All results below come from a machine-learned surrogate that estimates what the named method would give; none is a calculation or measurement. Some random noise has been added.

At the estimated r2SCAN level, the best-site segregation energy for Se occupying one Si site at the plane of contact between WIr and SiGe(001) (remark: an idealized interface) is -2.3 eV.
In the estimated r2SCAN description of the NbH2/Si(110) heterointerface hosting Fe at an interstitial site (remark: an idealized interface), the segregation energy per atom (most stable interface position minus a position inside the semiconductor) is -2.18 eV.
Within the estimated r2SCAN approximation, the segregation energy (negative when the best interface site is more stable than a site inside the semiconductor) for As at a site normally held by Ge at the junction of PtGe2 and Ge(111) (remark: an idealized interface) takes the value -1.0 eV.
In estimated r2SCAN, the segregation energy (energy change on moving the dopant from inside the semiconductor to its most stable interface site) associated with interstitial Mo located at the Si(111)/La boundary (remark: an idealized interface) is about -2.2 eV.
If estimated r2SCAN is used for an interstitial Mn atom at the junction of Ti2Pd and Ge(110) (remark: an idealized interface), the resulting segregation energy (final minus initial energy as the dopant leaves the semiconductor interior for the best interface site) is -2.9 eV.
As for VIr3 on SiGe(110) with a substitutional Ga atom at the interface (remark: an idealized interface), the energy of segregation (dopant at the optimal interface site minus dopant in the semiconductor) with estimated r2SCAN comes out at about 0.47 eV.
For Te at a site normally held by Ge at the interface between NiSi2 (fluorite type) and Ge(111) (remark: an idealized interface), we find the estimated r2SCAN best-site segregation energy (interface minus semiconductor interior) to be -1.97 eV.
The estimated r2SCAN value of the interfacial segregation energy for C on the Si sublattice at the interface between amorphous Y0.6B0.4O1.5 and Si(001) (remark: an idealized interface; a learned potential made the glass) is -1.7 eV.
For the energy of segregation (dopant at the optimal interface site minus dopant in the semiconductor) for the Zn_i defect placed at the Gd3Si5-on-SiGe(110) interface (remark: an idealized interface), the estimated r2SCAN value is about -2.5 eV.
If estimated r2SCAN is used for a single Li interstitial at the interface of Si(111) with an overlayer of WNi4 (remark: an idealized interface), the resulting interface segregation energy (referenced to the dopant inside the semiconductor, negative if the best interface site attracts it) is -0.7 eV.
The value we adopt for the estimated r2SCAN segregation energy of Bi at a site normally held by Si at the interface of SiGe(110) with an overlayer of Pt7Cu (remark: an idealized interface) is -1.5 eV.
In the estimated r2SCAN description of a substitutional As atom at the interface between TaSn2 (relaxed from COD 1527604) and SiGe(001) (remark: an idealized interface), the best-site segregation energy (interface minus semiconductor interior) is -1.0 eV.
System: NiZn (relaxed from COD 1538139) on Si(001) with an interstitial Nb atom at the interface (remark: an idealized interface); functional: estimated r2SCAN; minimum segregation energy (interface minus semiconductor interior, at the most favourable site): -1.79 eV.
The dopant segregation energy (positive if the dopant prefers the semiconductor interior to every interface site) that estimated r2SCAN assigns to substitutional As on the Si site at an interface site in the AgZn/Si(111) stack (remark: an idealized interface) is -1.2 eV.
